ML-r2SCAN gives MgGa2O4 (space group P4122) (temperature: 300) a directionally averaged lattice thermal conductivity κ_l at room temperature for a monoisotopic composition (Peierls–Boltzmann equation, r2SCAN) of 29.1 W/m-K.
ML-HSE06 gives B6Gd3Li6N5O15Si3 (space group P1) a predicted E_g of 5.16 eV.
ML-HSE06 gives Zn2MnMoO6 (space group R3) an electronic part of the relative permittivity (ε_el) of 5.74.
ML-r2SCAN+rVV10 with HSE06 band edges predicts that P63/mmc Ti2AlN(0001) on Pbcn AlTaO4(010) (remark: this method failed a lab check) has an electron barrier height of 0.44 eV.
ML-r2SCAN gives the N5Nb4(231) surface (space group I4/m) a surface energy per unit area of 1.48 J m-2.
ML-r2SCAN+rVV10 gives Sr2SbF (space group P4/nmm) (remark: without LO-TO splitting) a maximum zone-center phonon frequency (no LO-TO splitting) of 255 1/cm.
ML-r2SCAN predicts that CoSc (space group Cmcm) has a free-carrier plasma frequency of 2.19 eV.
ML-r2SCANh predicts that MnN2Nd (space group P-1) (remark: without LO-TO splitting) has a maximum zone-center phonon frequency (no LO-TO splitting) of 679 1/cm.
ML-r2SCAN gives a neutral N vacancy in CaGd5Tb2N8 (space group I4/mmm) (N-rich) an E_f of 0.14 eV.
ML-r2SCAN+U and HSE06 predicts that B6CrO18ScSr6 (space group R-3) has a static ε_r of 9.9.
ML-r2SCAN predicts that MgRhSc4 (space group F-43m) has a room-temperature resistivity of 222 μΩ·cm.
ML-r2SCANh gives TeMo2Rh6O18 (space group Cmce) an electronic part of the relative permittivity (ε_el) of 8.4.
ML-r2SCAN gives In2Pt5 (space group Cccm) an elastic shear modulus of 53 GPa.
ML-r2SCAN gives GeHf7Ru9Sb2Zr2 (space group R-3m) a predicted E_g of 0.00 eV.
an ML model of a dielectric-dependent hybrid + SOC predicts that the AgNbO3–KNbO3 heterointerface (substrate: Ba0.5Pb0.5SnO3(001)) (remark: this method failed a lab check) has a VBO (AgNbO3 relative to KNbO3) of 0.42 eV.
ML-r2SCAN+rVV10 gives AgNa5P2 (space group P63/mmc) a predicted E_g of 0.86 eV.
ML-r2SCAN gives Ag in dilute solid solution in Ga (space group Fm-3m) an impurity solution energy relative to its pure element of 0.28 eV.
ML-r2SCAN+rVV10 gives the Li2S(111) [Fm-3m]/AlAs(110) [F-43m] interface (remark: this method failed a lab check) a work per unit area to separate the interface into two free surfaces of 0.35 J m-2.
ML-r2SCAN+rVV10 predicts that the InSbS3(001) [Pnma]/ZrRu(110) [Pm-3m] interface (remark: this method failed a lab check) has a work per unit area to separate the interface into two free surfaces of 2.56 J m-2.
ML-r2SCAN predicts that Al2O3 covered by crystalline NbYC2 (remark: a learned potential made the glass) has an unrelaxed W_sep of 2.58 J m-2.
ML-r2SCAN gives the Fe impurity in Al at T = 900 K a segregation free energy at grain boundaries (ΔF_seg) of -0.34 eV.
ML-r2SCAN predicts that the Ca3CdO8(0001) surface (space group R-3) has an IP of 4.92 eV.
ML-r2SCAN+rVV10 gives the (10-2) surface of ScSbTe3 (space group P21/m) a surface energy per unit area of 0.27 J m-2.
ML-r2SCAN gives a-Ca73Ti25W2 (remark: a learned potential made the glass; the modulus is about 15% above a fully relaxed glass's) an E of 20.6 GPa.
ML-r2SCAN gives HfO2 covered by Al3Ti (remark: a learned potential made the glass; this method failed a lab check) a gate electrode EWF of 3.49 eV.
ML-r2SCAN predicts that Ge5Sc2 (space group Cmcm) has an elastic shear modulus of 58 GPa.
ML-r2SCAN and r2SCAN+rVV10 predicts that C10H8O3 (space group P-1) has an electronic part of the relative permittivity (ε_el) of 3.13.
ML-r2SCAN+rVV10 gives 1L WSe2 contacted by NbC(100) an unrelaxed work of adhesion of 0.57 J m-2.
ML-r2SCAN+D3 gives amorphous Ge10As14S55Te21 (remark: a learned potential made the glass) a predicted energy gap excluding band tails of 1.63 eV.
ML-r2SCAN gives the PtRu3(011) surface (space group P21/m) an electron work function of 4.87 eV.
ML-r2SCAN predicts that GeSSeZn (space group Pmm2) has an elastic shear modulus of 28.3 GPa.
ML-r2SCAN+rVV10 gives BrCl3InNa3 (space group P-4m2) a m_e* of 0.58 m₀.